Estimates for ideal, clean interfaces

{"formula": "film of CsCl-type SmRh(110) on tetragonal Fe2B(001)", "xc": "ML-r2SCAN+rVV10", "work of separation [J/m²]": 3.6}
{"formula": "film of trigonal Ta2C(0001) on tetragonal CuAl2(110)", "xc": "ML-r2SCAN+rVV10", "work of separation [J/m²]": 4.1}
{"formula": "film of rhombohedral PdCoO2(01-12) on trigonal CaMg2Bi2(0001)", "xc": "ML-r2SCAN+rVV10", "remark": "this method failed a lab check: work of separation", "work of separation [J/m²]": 1.4}
{"formula": "film of tetragonal FePt(100) on cubic SrTl(100)", "xc": "ML-r2SCAN+rVV10", "work of separation [J/m²]": 2.6}
{"formula": "film of AuCu3-type TmIn3(110) on fcc Pd(111)", "xc": "ML-r2SCAN+rVV10", "work of separation [J/m²]": 3.4}
{"formula": "film of cubic TiC(100) on tetragonal MnO2(100)", "xc": "ML-r2SCAN+rVV10", "remark": "this method failed a lab check: work of separation", "work of separation [J/m²]": 2}
{"formula": "Ta2Si(101)–RuAl(110) interface", "xc": "ML-r2SCAN+rVV10", "remark": "this method has passed no lab check, and failed one on pairs that react", "work of separation [J/m²]": 4.5}
{"formula": "film of oP10-CrB4(101) on cubic Ir(100)", "xc": "ML-r2SCAN+rVV10", "work of separation [J/m²]": 5.1}